Formula, Symmetry, System, Functional, Remark, Result
rhombohedral Bi₂Te₂S (0001) grown on rhombohedral InGaZnO₄ (112̄0), -, -, ML-r2SCAN+rVV10 with HSE06 band edges, -, valence offset (film less substrate) 1.15 eV
In0.4375Ga0.5625As/InAs on InP(001), -, -, ML-HSE06 + spin-orbit coupling, this method failed a lab check, hole barrier from the first layer into the second -0.12 eV
(210) tetragonal Ta₂FeB₂ surface, "P4/mbm, no. 127", -, ML-DFT (r2SCAN), -, work function 4.50 eV
orthorhombic Fe₄C₃, "Pnma, no. 62", -, ML-DFT (r2SCAN), -, predicted band gap 0.00 eV
Te₀.₆Si₀.₁₈Ga₀.₁₄Se₀.₀₈ glass, -, -, ML-r2SCAN+D3, a learned potential made the glass, predicted gap without tail states 1.23 eV
triclinic KRbCaV₂CuO₈, "P1̄, no. 2", -, ML-DFT (r2SCAN), -, shear modulus 26.8 GPa
trigonal ScTe₂SeO₅F₇, "P3̄, no. 147", -, ML-DFT (r2SCAN), without LO-TO splitting, highest zone-center phonon 907 cm-1
cubic LuRh₂ (110) on cubic Cu₃TaS₄ (110), -, -, ML-r2SCAN+rVV10 with HSE06 band edges, this method failed a lab check, electron barrier 1.17 eV
(112̄0) trigonal Ba₅Pu₅O₁₄ surface, "P3̄m1, no. 164", -, ML-DFT (r2SCAN), -, work function 2.70 eV
NiScGaO4, P4122, -, ML-r2SCAN+U, -, electron effective mass 0.42 m_e
"amorphous SiO₂/HfO₂ with a mixed-oxide dipole layer (75% Ra, 25% Nb)", -, -, ML-DFT (r2SCAN), a learned potential made the glass; this method failed a lab check; the HfO2 is largely crystalline, threshold shift -0.990 V
(100) cubic EuCu₃Al₄O₁₂ surface, "Im3̄, no. 204", -, ML-DFT (r2SCAN), -, surface energy 1.76 J/m2
cubic TiCoCuSn, "F4̄3m, no. 216", -, ML-r2SCAN0, -, predicted band gap 0.58 eV
trigonal Ni₆Zr₇S₁₄, "P3, no. 143", "Zr self-interstitial, growth conditions giving the lowest defect formation energy", ML-r2SCAN with HSE06 band edges, further charges may be stable, formation energy with Fermi level in mid gap 3.14 eV
GaAsP (P content 75%)/AlP heterojunction grown on Al₀.₁₂₅Ga₀.₈₇₅P(001), -, -, ML-HSE06 + spin-orbit coupling, this method failed a lab check, electron barrier from the first layer into the second -0.61 eV
orthorhombic Sc₂Zn₃Ge, "Pmc2₁, no. 26", -, ML-DFT (r2SCAN), -, plasma frequency 2.92 eV
hexagonal BaCa₂MgF₈, "P6₃mc, no. 186", -, ML-DFT (r2SCAN), -, formation energy -3.92 eV/atom
Zn0.4375Mg0.5625S/GaAs0.6875Sb0.3125 on In0.1875Al0.8125Sb(001), -, -, ML-HSE06 + spin-orbit coupling, this method failed a lab check, electron barrier from the first layer into the second -0.61 eV
β-Al1.5In0.5O3/β-AlGaO3 on β-Al0.5Ga1.5O3(010), -, -, an ML model of a dielectric-dependent hybrid + spin-orbit coupling, this method failed a lab check, electron barrier from the first layer into the second 0.35 eV
Bi2BaS4, Cm, -, ML-DFT (r2SCAN), -, shear modulus 18.1 GPa
monoclinic La₆AlAg₅, "P2/m, no. 10", -, ML-DFT (r2SCAN), -, predicted band gap 0.00 eV
S₀.₆₈Sb₀.₃₂ glass, -, -, ML-r2SCAN+D3, a learned potential made the glass, formation energy -0.14 eV/atom
monoclinic Ra₃La₂(SnO₃)₅F₂, "C2/m, no. 12", -, ML-DFT (r2SCAN), -, formation energy -2.64 eV/atom
monoclinic Cu₇P₄AuO₁₂, "Cc, no. 9", -, ML-r2SCAN+U, -, electronic permittivity 4.17